* Fd-3m NdPt2(111) on I-4 Cu2ZnSnS4(100): ML-r²SCAN+rVV10 (remark: this method failed a lab check) work of separation 2.75 J/m²
* tetragonal GeO2(101)/hexagonal Ta3AlC2(0001) interface: ML-r²SCAN+rVV10 (remark: this method failed a lab check) work of separation 4.46 J/m²
* tetragonal BiOBr(001)/trigonal SiO2(10-10) interface: ML-r²SCAN+rVV10 (remark: this method failed a lab check) work of separation 0.63 J/m²
* C2/c MgGeO3(11-1) on P63mc MgTe(10-10): ML-r²SCAN+rVV10 (remark: this method failed a lab check) work of separation 0.91 J/m²
* rhombohedral RbYS2(0001)/rhombohedral Sb2Te3(0001) interface: ML-r²SCAN+rVV10 (remark: this method failed a lab check) work of separation 0.23 J/m²
* P6/mmm ThNi2(10-11) on P63/mmc Nb2GaC(0001): ML-r²SCAN+rVV10 (remark: this method failed a lab check) work of separation 3.77 J/m²
* Im-3m Na(110) on F-43m SiC(100): ML-r²SCAN+rVV10 (remark: this method failed a lab check) work of separation 2.09 J/m²
* tetragonal Ta2Si(101)/orthorhombic MoO3(100) interface: ML-r²SCAN+rVV10 (remark: this method failed a lab check) work of separation 2.93 J/m²
* C2/m TaSb2(10-1) on I4/mmm Ca4Bi2O(001): ML-r²SCAN+rVV10 (remark: this method failed a lab check) work of separation 0.59 J/m²
* I4/mmm In(101) on R-3 MgTiO3(0001): ML-r²SCAN+rVV10 (remark: this method failed a lab check) work of separation 0.62 J/m²
* P63/mmc Cr2AlC(0001) on Fm-3m Ar(110): ML-r²SCAN+rVV10 (remark: this method failed a lab check) work of separation 0.13 J/m²
* orthorhombic PtF4(100)/rock-salt MgO(100) interface: ML-r²SCAN+rVV10 (remark: this method failed a lab check) work of separation 1.06 J/m²
* fcc Cu(111)/cubic Rb2Se(111) interface: ML-r²SCAN+rVV10 (remark: this method failed a lab check) work of separation 0.43 J/m²
* fcc Ag(110)/cubic BaS(100) interface, coincidence cell 2: ML-r²SCAN+rVV10 (remark: this method failed a lab check) work of separation 0.79 J/m²
* rhombohedral Bi2GeTe4(0001)/cubic CoSi2(111) interface: ML-r²SCAN+rVV10 (remark: this method failed a lab check) work of separation 0.64 J/m²
* hexagonal TaB2(10-11)/HfO2(011) [Pbca] interface: ML-r²SCAN+rVV10 (remark: this method failed a lab check) work of separation 1.46 J/m²
* γ′-Cu3Al(001)/cubic Li2Se(111) interface, coincidence cell 4: ML-r²SCAN+rVV10 (remark: this method failed a lab check) work of separation 0.57 J/m²
* fcc Ag(111)/hexagonal Mo2GaC(0001) interface: ML-r²SCAN+rVV10 (remark: this method failed a lab check) work of separation 3.28 J/m²
* hexagonal AlN(10-10)/tetragonal CuGaS2(101) interface: ML-r²SCAN+rVV10 (remark: this method failed a lab check) work of separation 1.21 J/m²
* hexagonal Ti3Se4(10-10)/cubic Ir(111) interface: ML-r²SCAN+rVV10 (remark: this method failed a lab check) work of separation 2.49 J/m²
* tetragonal Ga2AsP(100) [zincblende (110)]/hexagonal MgB2(0001) interface: ML-r²SCAN+rVV10 (remark: this method failed a lab check) work of separation 2.17 J/m²
* P-6m2 WN(10-12) on P4/nmm BiOCl(001): ML-r²SCAN+rVV10 (remark: this method failed a lab check) work of separation 1.00 J/m²
* tetragonal CdSnP2(101)/trigonal PtSe2(0001) interface: ML-r²SCAN+rVV10 (remark: this method failed a lab check) work of separation 0.38 J/m²
* tetragonal Ba2ZnN2(001)/zinc-blende AlSb(110) interface: ML-r²SCAN+rVV10 (remark: this method failed a lab check) work of separation 0.54 J/m²
* orthorhombic RuSb2(010)/cubic Mg3NF3(100) interface: ML-r²SCAN+rVV10 (remark: this method failed a lab check) work of separation 0.47 J/m²
* fcc Pd(100)/orthorhombic Ca2Si(001) interface: ML-r²SCAN+rVV10 (remark: this method failed a lab check) work of separation 3.36 J/m²
* trigonal La2O3(01-11)/orthorhombic SrH2(100) interface: ML-r²SCAN+rVV10 (remark: this method failed a lab check) work of separation 1.01 J/m²
* hexagonal SrPd5(0001)/scheelite-type SrZnF4(101) interface: ML-r²SCAN+rVV10 (remark: this method failed a lab check) work of separation 1.26 J/m²
* B2 HoMg(110)/cubic Si(110) interface, coincidence cell 2: ML-r²SCAN+rVV10 (remark: this method failed a lab check) work of separation 2.98 J/m²
* monoclinic NbSb2(20-1)/trigonal CaMg2Sb2(0001) interface: ML-r²SCAN+rVV10 (remark: this method failed a lab check) work of separation 0.75 J/m²
* rhombohedral As(0001)/monoclinic CoGe(110) interface: ML-r²SCAN+rVV10 (remark: this method failed a lab check) work of separation 1.71 J/m²
* monoclinic ZrTe3(001)/cubic Si(110) interface, coincidence cell 2: ML-r²SCAN+rVV10 (remark: this method failed a lab check) work of separation 0.86 J/m²